Crystal  Theory  Remark  Estimated Tauc gap [eV]
amorphous Ni77B8Ge8Y7 oxynitride with 45% N  ML-r2SCAN with HSE06's shift  a learned potential made the glass; this method failed a lab check  3.0
a-(BaO)0.66(SiO2)0.18(WO3)0.16  ML-r2SCAN with HSE06's shift  a learned potential made the glass; this method failed a lab check  4.6
a-Ge12Sb64S24  ML-r2SCAN with HSE06's shift  a learned potential made the glass; this method failed a lab check  0.3
amorphous Hf51Zr29Y20 oxynitride with 22% N  ML-r2SCAN with HSE06's shift  a learned potential made the glass; this method failed a lab check  3.7
amorphous Hf38Zr29La21Mg12 oxynitride with 39% N  ML-r2SCAN with HSE06's shift  a learned potential made the glass; this method failed a lab check  3.3
a-(In2O3)0.88(La2O3)0.12  ML-r2SCAN with HSE06's shift  a learned potential made the glass; this method failed a lab check  2.3
amorphous Ga34Zn26Ge25W15 oxide  ML-r2SCAN with HSE06's shift  a learned potential made the glass; this method failed a lab check  4.1
a-(SiO2)0.76(BaO)0.24  ML-r2SCAN with HSE06's shift  a learned potential made the glass; this method failed a lab check  6.3
amorphous Pb59Al41 oxynitride with 22% N  ML-r2SCAN with HSE06's shift  a learned potential made the glass; this method failed a lab check  2.9
a-Si0.82Hf0.18O0.8N0.8  ML-r2SCAN with HSE06's shift  a learned potential made the glass; this method failed a lab check  4.2
a-(GeO2)0.907(Al2O3)0.055(La2O3)0.038  ML-r2SCAN with HSE06's shift  a learned potential made the glass; this method failed a lab check  4.8
amorphous Ga22Ge25Te42Se11  ML-r2SCAN with HSE06's shift  a learned potential made the glass; this method failed a lab check  0.7
a-(SiO2)0.68(MgO)0.24(CaO)0.08  ML-r2SCAN with HSE06's shift  a learned potential made the glass; this method failed a lab check  6.5
amorphous Hf16Sn7Te77  ML-r2SCAN with HSE06's shift  a learned potential made the glass; this method failed a lab check  0.7
a-(SiO2)0.611(ZrO2)0.179(GeO2)0.158(In2O3)0.053  ML-r2SCAN with HSE06's shift  a learned potential made the glass; this method failed a lab check  5.6
a-Ge13Sb21Te4Se62  ML-r2SCAN with HSE06's shift  a learned potential made the glass; this method failed a lab check  1.5